Crystal	Space group	System	Functional	Remark	Result
monoclinic intermetallic MnFeCoPt	No. 3	-	ML-r2SCAN	-	plasma frequency 4.26 eV
amorphous Hf58La42 oxynitride with 50% N	-	-	ML-r2SCAN+rVV10	a learned potential made the glass	formation energy -2.68 eV/atom
CoAl (110)/Zr-ended SrZrO3 (101) interface	-	-	ML-r2SCAN+rVV10 with HSE06 band edges	-	electron barrier 2.04 eV
wurtzite-stannite Ag2ZnSiS4	-	missing S atom (VS)	ML-DD-RSH-CAM	further charges may be stable	transition level above valence band (0/-1) 2.41 eV
orthorhombic TlGa7Cr8Sb8O48	No. 35	-	ML-r2SCAN	-	bulk modulus 222 GPa
a-(TiO2)0.63(HfO2)0.26(MgO)0.11	-	-	ML-r2SCAN+rVV10	a learned potential made the glass	formation energy -3.40 eV/atom
CdSi2Te5	I-42d	-	ML-HSE06	-	predicted band gap 1.90 eV
tetragonal intermetallic La3Cu2Zn(101)	No. 123	-	ML-PBEsol	-	work function 2.92 eV
Fm-3m Mg2Si (110) grown on Pm-3m ScAl3 (111)	-	-	ML-r2SCAN+rVV10	this method failed a lab check	work of separation 1.69 J/m²
tetragonal intermetallic Cu2ZnIn	No. 123	-	ML-r2SCAN	-	formation energy 0.02 eV per atom
triclinic B2Mo4Se15	No. 2	neutral missing Mo atom (VMo), in the molybdenum-rich limit	ML-r2SCAN	-	formation energy 4.62 eV
monolayer HfSe2 on TiN(100)	-	-	ML-r2SCAN+rVV10	-	unrelaxed work of separation 0.90 J/m²